Estimates, from a fitted model

Each compound, then its ML-estimated band gap [eV]
Rb2Ga2Sb2O7, 3.91
Cs3P9Te4O32, 4.40
In0.3Al0.7As, 2.02
Pb0.7Cd0.3S, 1.37
NdLiS2, 2.97
K2SrMo2O8, 4.37
HgS0.11O0.89, 2.05
Na2BaSn2S6, 2.65
Pr3O4, 3.47
Yb5Dy3O12, 4.56
ZrK2I2Cl4, 2.83
GaHg3AgS5, 1.65
Tl2PrP2S7, 2.60
ErScO3, 5.87
CsCdI3, 3.25
SnBi4Te6.79S0.21, 0.20
C2K0.6O4Rb1.4, 4.22
W9Nb2O31, 2.90
Al2Ni2BaS6, 1.65
SrK2GeS4, 3.76
SmLiTe2, 1.62
Cu2SeS4, 1.55
VSCl (space group Pmmn), 1.49
InKTe3O8, 3.97
NaI0.75Br0.25, 5.68
Mg0.86Eu0.14B6, 1.32
Nb2BaK2Se11, 1.54
Ba0.97Sn0.03Nb2O6, 3.45
EuBe1.98Cd0.02P2, 0.97
CuGa2LiSe4, 2.14
TiAlLa3Se7 (space group P63), 0.90
LaRb6Sb3, 0.92